Machine-learning estimates, not calculations

Task: estimate the surrogate HSE06 result for Pdᵢ diffusion in orthorhombic yttrium fluoride (neutral charge state).
Answer: migration barrier 0.78 eV

Q: What does surrogate HSE06 give for the barium–beryllium complex (Ba_Al–Be_Al) in theta-alumina (remark: shallow levels aren't counted)?
A: The (0/+) thermodynamic transition level above the valence band edge is 0.77 eV.

Q: What does estimated r2SCAN give for Sᵢ diffusion in zincblende gallium arsenide (2- charge state)?
A: The migration barrier is 1.1 eV.

Task: estimate the estimated HSE06 result for the indium–iron complex (In_Ge–Feᵢ) in germanium-I.
Answer: E_bind (neutral defects, isolated defects minus complex) 0.93 eV

Q: What does estimated HSE06 give for the bismuth–carbon complex (Bi_Si–Cᵢ) in 4H-silicon carbide (remark: shallow levels aren't counted)?
A: The (+/2+) thermodynamic transition level above the valence band edge is 0.98 eV.

Q: What does ML-HSE06 give for Fe on Ga's site next to interstitial Ni in beta-Ga2O3 [C2/m]?
A: The E_bind (Fermi level at the host's own trapped hole's level, isolated defects minus complex) is -0.34 eV.

Q: What does ML-HSE06 give for the nitrogen–nitrogen complex (Nᵢ–Nᵢ) in monoclinic hafnium oxide?
A: The E_bind (Nᵢ× + Nᵢ× ⇌ (Nᵢ-Nᵢ)×, isolated defects minus complex) is 1.87 eV.

Task: estimate the surrogate HSE06 result for Al on Zn's site next to interstitial Cl in wurtzite ZnO [P63mc].
Answer: E_bind (Al_Zn• + Clᵢ• ⇌ (Al_Zn-Clᵢ)••, isolated defects minus complex) -0.62 eV

Task: estimate the ML-HSE06 result for the aluminum–vacancy complex (Al_Si–V_Si) in quartz (silica) [P3₂21, no. 154].
Answer: E_bind (Al_Si′ + V_Si× ⇌ (Al_Si-V_Si)′, isolated defects minus complex) 0.98 eV

Task: estimate the estimated HSE06 result for the hafnium–sodium complex (Hf_Ga–Na_Ga) in wurtzite gallium nitride [P6₃mc, no. 186].
Answer: E_bind (Hf_Ga• + Na_Ga′′ ⇌ (Hf_Ga-Na_Ga)′, isolated defects minus complex) 1.09 eV

Task: estimate the ML-predicted HSE06 result for the carbon–lanthanum complex (C_S–La_W) in 2H-tungsten disulfide [P6₃/mmc, no. 194].
Answer: E_bind (Fermi energy at the conduction band edge, isolated defects minus complex) -0.42 eV

Q: What does ML-estimated HSE06 give for the barium–scandium complex (Ba_C–Sc_C) in diamond (carbon)?
A: The E_bind (neutral defects, isolated defects minus complex) is 6.44 eV.

Task: estimate the ML-HSE06 result for Ti on Al's site next to interstitial Cl in wurtzite AlN [P63mc] (remark: shallow levels aren't counted).
Answer: (2-/-) thermodynamic transition level above the valence band edge 5.34 eV

Q: What does ML-estimated HSE06 give for the iron–hydrogen complex (Feᵢ–Hᵢ) in cubic yttrium oxide [Ia3̄, no. 206]?
A: The E_bind (neutral defects, isolated defects minus complex) is 2.64 eV.

Q: What does ML-estimated HSE06 give for the fluorine–selenium complex (F_O–Se_O) in rutile germanium dioxide (remark: shallow levels aren't counted)?
A: The (+/2+) thermodynamic transition level above the valence band edge is 0.6 eV.

Task: estimate the ML-estimated HSE06 result for the magnesium–nitrogen complex (Mg_Sn–N_O) in tetragonal rutile tin dioxide (remark: shallow levels aren't counted).
Answer: (2+/3+) thermodynamic transition level above the valence band edge 1.23 eV

Q: What does estimated HSE06 give for the boron–sulfur complex (B_Ge–S_Ge) in zincblende Si₀.₅Ge₀.₅ (modeled as an ordered alloy)?
A: The E_bind (B_Ge′ + S_Ge•• ⇌ (B_Ge-S_Ge)•, isolated defects minus complex) is 0.46 eV.

Task: estimate the ML-estimated HSE06 result for F on P's site next to Zr on In's site in zinc-blende InP [F-43m] (remark: shallow levels aren't counted).
Answer: (0/+) thermodynamic transition level above the valence band edge 1.29 eV

Q: What does surrogate HSE06 give for the zirconium–hydrogen complex (Zr_Cu–Hᵢ) in cuprite cuprous oxide?
A: The E_bind (neutral defects, isolated defects minus complex) is 1.32 eV.

Q: What does surrogate HSE06 give for migration of the Hf_Cd–V_Cd pair in zincblende cadmium telluride (2- charge state)?
A: The migration barrier is 1.49 eV.

Q: What does surrogate r2SCAN give for He migration by the interstitial mechanism in TiC [Fm-3m] (rock-salt)?
A: The migration barrier is 0.97 eV.

Task: estimate the ML-estimated HSE06 result for Br migration by the interstitial mechanism in YOF [R-3m] (rhombohedral, charge +3).
Answer: migration barrier 1.71 eV

Q: What does ML-predicted HSE06 give for the calcium–cadmium complex (Ca_La–Cd_La) in A-type lanthanum oxide?
A: The E_bind (Fermi energy at mid-gap, isolated defects minus complex) is 0.03 eV.

Q: What does ML-estimated HSE06 give for the selenium–lithium complex (Se_Si–Liᵢ) in c-silicon (remark: shallow levels aren't counted)?
A: The (0/+) thermodynamic transition level below the conduction band edge is 0.05 eV.